Machine-learning estimates, not calculations

ML-predicted r2SCAN+rVV10 gives a tetragonal V₅Si₃(110)/cubic BaS(100) junction (remark: this method failed a lab check: work of separation) an interfacial work of separation of 1.16 J/m^2.
ML-predicted r2SCAN+rVV10 gives a tetragonal Nb₅Te₄(100)/fcc Rh(110) junction an interfacial work of separation of 1.76 J/m^2.
ML-predicted r2SCAN+rVV10 predicts that a rhombohedral B₁₃C₂(011̄5)/CrB-type NiB(010) junction has an interfacial work of separation of 2.82 J/m^2.
ML-predicted r2SCAN+rVV10 gives P-3m1 Ag2F(10-10) on Pca21 CoAsS(120) (remark: this method failed a lab check: work of separation) an interfacial work of separation of 0.97 J/m^2.
ML-predicted r2SCAN+rVV10 predicts that a cubic LaZn(110)/pyroxene-type BiGaO₃(001) junction (remark: this method failed a lab check: work of separation) has an interfacial work of separation of 2.35 J/m^2.
ML-predicted r2SCAN+rVV10 predicts that a monoclinic TaSb₂(201̄)/B2 TbMg(100) junction has an interfacial work of separation of 2.61 J/m^2.
ML-predicted r2SCAN+rVV10 predicts that an orthorhombic CrB(010)/hexagonal HfB₂(0001) junction has an interfacial work of separation of 5.59 J/m^2.
ML-predicted r2SCAN+rVV10 gives Pnma NiSi(011) on Pna21 MgSiN2(100) (remark: this method failed a lab check: work of separation) an interfacial work of separation of 2.8 J/m^2.
ML-predicted r2SCAN+rVV10 gives a L21 Co₂FeAl(110)/orthorhombic InGaN₂(100) [wurtzite (11-20)] junction (remark: this method failed a lab check: work of separation) an interfacial work of separation of 2.11 J/m^2.
ML-predicted r2SCAN+rVV10 predicts that an orthorhombic PtGe₂(101)/cubic Fe(100) junction has an interfacial work of separation of 3.45 J/m^2.
ML-predicted r2SCAN+rVV10 gives I4/m Ba2CaWO6(101) on R-3 CaPdF6(01-12) an interfacial work of separation of 1.06 J/m^2.
ML-predicted r2SCAN+rVV10 predicts that a L12 NbRh₃(111)/rhombohedral GaF₃(0001) junction (remark: this method failed a lab check: work of separation) has an interfacial work of separation of 2.03 J/m^2.
ML-predicted r2SCAN+rVV10 gives a tetragonal TaO₂(101)/hexagonal MoSe₂(0001) junction (remark: this method failed a lab check: work of separation) an interfacial work of separation of 0.62 J/m^2.
ML-predicted r2SCAN+rVV10 predicts that a hexagonal YCu₅(112̄1)/tetragonal SnO₂(100) junction (remark: this method failed a lab check: work of separation) has an interfacial work of separation of 2.38 J/m^2.
ML-predicted r2SCAN+rVV10 predicts that a cubic Ir(111)/CsCl-type HoHg(111) junction has an interfacial work of separation of 3.9 J/m^2.
ML-predicted r2SCAN+rVV10 gives Fm-3m Pt(100) on Fm-3m NdSb(100) an interfacial work of separation of 3.19 J/m^2.
ML-predicted r2SCAN+rVV10 predicts that a hexagonal LiPd(101̄0)/monoclinic TaON(100) junction (remark: this method failed a lab check: work of separation) has an interfacial work of separation of 1.55 J/m^2.
ML-predicted r2SCAN+rVV10 gives a β-Ta₂N(0001)/hexagonal MoTe₂(0001) junction (remark: this method failed a lab check: work of separation) an interfacial work of separation of 1.58 J/m^2.
ML-predicted r2SCAN+rVV10 predicts that a cubic TiN(100)/AlB2-type YSi₂(101̄1) junction has an interfacial work of separation of 1.05 J/m^2.
ML-predicted r2SCAN+rVV10 predicts that a cubic Ir(110)/cubic YP(100) junction has an interfacial work of separation of 3.78 J/m^2.
ML-predicted r2SCAN+rVV10 gives Pm-3m ScAl3(100) on P63/mmc Ru(0001) an interfacial work of separation of 4.32 J/m^2.
ML-predicted r2SCAN+rVV10 gives a cubic PbTiO₃(110)/orthorhombic Sb₂S₃(100) junction an interfacial work of separation of 0.64 J/m^2.
ML-predicted r2SCAN+rVV10 gives a hexagonal Tc(0001)/tetragonal CuInSe₂(101) junction (remark: this method failed a lab check: work of separation) an interfacial work of separation of 2.13 J/m^2.
ML-predicted r2SCAN+rVV10 predicts that a cubic Xe(110)/tetragonal InGaSb₂(001) [zincblende (100)] junction has an interfacial work of separation of 0.15 J/m^2.